# ML estimates (not simulated directly)

CaSnAsP (#24)
functional: an ML model of an optimally tuned hybrid with spin-orbit coupling
estimated band gap: 1.87 eV

WO2Cl2 (Pmmn)
functional: ML-DFT-HSE06
ion-clamped dielectric constant: 3.81

SrMg<sub>2</sub>As<sub>2</sub> (#164), point defect Tb<sub>Sr</sub>
functional: ML-DFT-HSE06
remark: further charges may be stable; 4f levels left out
(1+/0) defect level above the top of the valence band: 1.90 eV

Mg<sub>8</sub>Sc<sub>10</sub>B<sub>6</sub>As<sub>3</sub>Rh<sub>15</sub> (#139)
functional: ML-DFT-r2SCAN
ΔE<sub>f</sub>: -0.87 eV/atom

C<sub>10</sub>H<sub>10</sub>Cl<sub>6</sub>N<sub>2</sub>Ir (#72)
functional: ML-r2SCAN+rVV10
estimated band gap: 0.61 eV

K<sub>2</sub>Ni(OH)<sub>4</sub> (#147)
functional: ML-r2SCAN+U
estimated band gap: 3.93 eV

Bi<sub>2</sub>O<sub>3</sub>-doped WO<sub>3</sub> glass (14.9 mol% Bi<sub>2</sub>O<sub>3</sub>)
functional: ML-r2SCAN with HSE06's shift
remark: a learned potential made the glass; this method failed a lab check
estimated Tauc band gap: 3.93 eV

Er<sub>3</sub>Mg<sub>8</sub>ScGe<sub>4</sub> (#194)
functional: ML-DFT-PBEsol
K<sub>0</sub>: 60 GPa

rhombohedral ThH4Pt3N4O4 (R-3m)
functional: ML-DFT-HSE06
estimated band gap: 2.48 eV

MgRhCuSn (#216)
functional: ML-DFT-r2SCAN
estimated band gap: 0.00 eV

amorphous HfO<sub>2</sub> with a crystalline HfNbC<sub>2</sub> overlayer
functional: ML-DFT-r2SCAN
remark: a learned potential made the glass
work per unit area to separate the interface without relaxation: 1.90 J m-2

SbAl (#160)
functional: ML-r2SCAN+rVV10, quasi-harmonic to first order
r2SCAN-calculated average linear thermal expansivity at room temperature: 4.4 ppm/°C